# Learned estimates of DFT results for possibly hypothetical materials (not first-principles results)

Within ML-r2SCAN+rVV10, Zn3SeS2 [Fdd2] is found to have a B/G of 2.23. Within ML-r2SCAN+U, monoclinic Ca2MnO3 [Cc] is found to have a B/G of 3.32. Within ML-r2SCAN+rVV10, cubic CaPt4Bi12 [Im-3] is found to have a B/G of 4.23. Hf6ZnIn5 [Cmmm] was studied in ML-r²SCAN, where its B/G equals 1.92. Within ML-r²SCAN, tetragonal Sc3Mn3Be2Co4Pt18 [P4/mmm] is found to have a B/G of 2.31. orthorhombic ZrGaGe [Pnma] was studied in ML-r²SCAN, where its B/G equals 1.66. Within ML-r2SCAN+U, trigonal SrBaNiF6 [P-31c] is found to have a B/G of 3.14. tetragonal LaTiSi6 [P4/mmm] was studied in ML-r²SCAN, where its B/G equals 1.54.